{"formula": "Sr2ZrGeSi2O10", "sg": "Pna2_1, orthorhombic", "xc": "ML-HSE06", "high-frequency relative permittivity": 2.99}
{"formula": "MgHgTe2", "sg": "R32, rhombohedral", "xc": "ML-HSE06", "high-frequency relative permittivity": 6.85}
{"formula": "CuHg2AlS4", "sg": "I-4, tetragonal", "xc": "ML-r²SCAN", "ε_elec from r2SCAN": 8.4}
{"formula": "KRb4TmHgSb2S8", "sg": "Cmcm, orthorhombic", "xc": "ML-r2SCAN and r2SCAN+rVV10", "high-frequency relative permittivity": 4.74}
{"formula": "Na4MgIn(VO4)3", "sg": "R3c, rhombohedral", "xc": "ML-HSE06", "high-frequency relative permittivity": 3.06}
{"formula": "BaPb3W2S10O3", "sg": "Cmc2_1, orthorhombic", "xc": "ML-r²SCAN", "ε_elec from r2SCAN": 5.97}
{"formula": "Ag2MgGeO4", "sg": "Pmn2_1, orthorhombic", "xc": "ML-HSE06", "high-frequency relative permittivity": 3.59}
{"formula": "MgNb2O4", "sg": "Pm, monoclinic", "xc": "ML-r2SCANh", "high-frequency relative permittivity": 7.64}